Estimated by a model fitted to DFT

[surrogate r2SCAN+rVV10] R-3m KLuS2(0001) on Pmn21 Cu2CdSiSe4(010): interfacial work of separation = 0.38 J/m^2
[surrogate r2SCAN+rVV10] Ag3PS4 (010) covered by PtCoO2 (01-12) (remark: this method failed a lab check: work of separation): interfacial work of separation = 0.87 J/m^2
[surrogate r2SCAN+rVV10] TiO2 (100) [P4_2/mnm] covered by PdCoO2 (0001) (remark: this method failed a lab check: work of separation): interfacial work of separation = 1.73 J/m^2
[surrogate r2SCAN+rVV10] ZrGe2 (010) covered by Co2MnGe (110): interfacial work of separation = 3.36 J/m^2
[surrogate r2SCAN+rVV10] rhombohedral InSe (0001) covered by InF3 (0001): interfacial work of separation = 0.27 J/m^2
[surrogate r2SCAN+rVV10] LaNi2 (110) covered by FeRh (110): interfacial work of separation = 3.32 J/m^2
[surrogate r2SCAN+rVV10] Gd3BiO3 (100) covered by MoC (10-10) (remark: this method failed a lab check: work of separation): interfacial work of separation = 2.49 J/m^2
[surrogate r2SCAN+rVV10] Au (111) covered by HoMg (110): interfacial work of separation = 3.06 J/m^2
[surrogate r2SCAN+rVV10] Ni3B (011) covered by ZrW2 (110): interfacial work of separation = 6.35 J/m^2
[surrogate r2SCAN+rVV10] Ni2Si (101) covered by SmRh (111): interfacial work of separation = 3.51 J/m^2
[surrogate r2SCAN+rVV10] Rb2PtS2 (001) covered by Ru2Si (010) (remark: this method failed a lab check: work of separation): interfacial work of separation = 0.57 J/m^2
[surrogate r2SCAN+rVV10] Ni(111) on Mo5Si3(101) (W5Si3 structure) (remark: this method has passed no lab check, and failed one on pairs that react): interfacial work of separation = 4.26 J/m^2